A fitted model's guesses for known or invented materials (not simulated directly)

According to ML-r²SCAN+U, copper cobalt oxide (Cu5Co13O24) (space group I-4m2) has a conduction-band effective mass of 5 m_e.
According to ML-r²SCAN+D3, amorphous Ge0.4Sb0.41Te0.19 (remark: a learned potential made the glass) has an energy of formation (E_form) of 0.0 eV per atom.
According to ML-r²SCAN+rVV10, amorphous Si-N-C (14 at.% N and 13 at.% C, balance Si, 2.336 g/cc) (remark: a learned potential made the glass) has a modulus of elasticity of 136 GPa.
According to ML-r²SCAN+rVV10 with HSE06 band edges, Ag_Te in silver magnesium telluride (Ag2MgTe2) (space group P-3m1) (remark: further charges may be stable) has a (+1/0) level relative to the valence band maximum of 0.8 eV.
At the ML-r2SCAN level, the (100) surface plane of Zr2PtCO (space group Pmc2_1) shows a γ_surf of 1.5 J/m^2.
According to ML-r2SCAN, Ti3MoNi2 (space group Cmmm) has an intraband plasma frequency of 3.4 eV.
According to ML-r²SCAN+rVV10, quasi-harmonic to first order, N2Ge (space group I4/mcm) has a r2SCAN-calculated average linear thermal expansivity at T = 300 K of 7 10⁻⁶/K.
According to ML-HSE06, barium gold indium oxide (Ba2AuInO4) (space group P4/mmm) has an electronic dielectric constant of 4.2.
According to ML-HSE06, interstitial H in MgAs2 (space group I4122) (remark: further charges may be stable) has a (+1/0) level relative to the valence band maximum of 1.3 eV.
At the ML-r²SCAN+rVV10 with HSE06 band edges level, 1L-WSSe (S side down) contacted by Au(110) (remark: this method failed a lab check) shows an n-type Schottky barrier height of 0.5 eV.
At the ML-r2SCAN level, amorphous silicon aluminum strontium oxynitride (Al/(Si+Al+Sr) = 0.41, Sr/(Si+Al+Sr) = 0.12, N/(N+O) = 0.16) (remark: a learned potential made the glass) shows a predicted energy gap including band tails of 3.6 eV.
At the ML-r2SCAN level, Ca2Dy2Al2Ga2Se11 (space group P3m1) shows a K0 of 34 GPa.
At the ML-r²SCAN+U level, the (111) surface plane of Mn2As2O7 (space group Ama2) (from the bulk band edges) shows a VBM depth below vacuum of 6.6 eV.
According to ML-r2SCAN, the Zr-Ta-Ir compound ZrTa4Ir5 (space group P4/mmm) has a heat of formation of -0.7 eV per atom.
According to ML-r2SCAN, the (010) surface plane of RbCaPS4 (space group P2_1/m) has a γ_surf of 0.2 J/m^2.
At the ML-r2SCAN level, YGdSeO5 (space group Pbam) shows a hole effective mass mh* of 2.3 m_e.
According to ML-HSE06, Zn_Ga in Ga2TeS2 (space group Cc) (remark: further charges may be stable) has a (0/-1) level relative to the valence band maximum of 0.4 eV.
At the ML-r2SCAN level, TiNb10BPd4 (space group P-4m2) shows a resistivity ρ at 300 K of 117 uOhm cm.
At the ML-r2SCAN level, the (011) surface plane of lanthanum copper platinum oxide (La2CuPtO6) (space group P2_1/c) shows a γ_surf of 1.3 J/m^2.
At the ML-r2SCAN level, Sn2SiO4 (space group I4_1/amd) (remark: without LO-TO splitting) shows a highest phonon wavenumber at q = 0 (without LO–TO splitting) of 948 cm^-1.
According to ML-PBEsol, the (10-2) surface plane of gallium germanide (Ga3Ge2) (space group P2_1/m) has an electron work function of 4.4 eV.
According to ML-HSE06 + spin-orbit coupling, AlAs0.9375P0.0625/In0.375Al0.625As on Ge(110) (remark: this method failed a lab check) has a ΔEc (second layer relative to the first layer) of 0.0 eV.
According to ML-r²SCAN+rVV10 with HSE06 band edges, C2/c LaNbO4(010) on C2/c BiVO4(010) has a ΔEv (film relative to the substrate) of -0.7 eV.
According to ML-r²SCAN+D4, barium strontium lanthanum hydride (Ba3Sr2La4H22) (space group P2_1) has a K0 of 43 GPa.